Rough figures, taken from calculations and perturbed at random.

For diffusion of the In_Ir-V_Ir complex in Ir, the solute-vacancy binding energy (positive if they attract) expected from approximate r2SCAN is 0.3 eV.
When diffusion of the Ge_Nb-V_Nb complex in Nb is treated with approximate r2SCAN, the solute-vacancy binding energy (positive if they attract) is about 0.42 eV.
Approximate r2SCAN predicts the solute-vacancy binding energy (positive if they attract) for diffusion of the Ru_Rh-V_Rh complex in Rh to be -0.02 eV.
The short answer is that the approximate r2SCAN solute-vacancy binding energy (positive if they attract) for vacancy-mediated vanadium diffusion on the Nb sublattice in Nb is 0.18 eV.
For Nb migration by the vacancy mechanism in W (Im-3m, bcc, on W's site, paired with a vacancy of W), the approximate r2SCAN solute-vacancy binding energy (positive if they attract) is about 0.0 eV.
Checked the approximate r2SCAN solute-vacancy binding energy (positive if they attract) for diffusion of the Ag_Ru-V_Ru complex in Ru and got 0.47 eV.
When diffusion of the Si_Ti-V_Ti complex in hcp Ti is treated with approximate r2SCAN, the solute-vacancy binding energy (positive if they attract) is about 0.11 eV.
Property: solute-vacancy binding energy (positive if they attract); system: diffusion of the Ge_W-V_W complex in W; approximate r2SCAN value: about 0.7 eV.
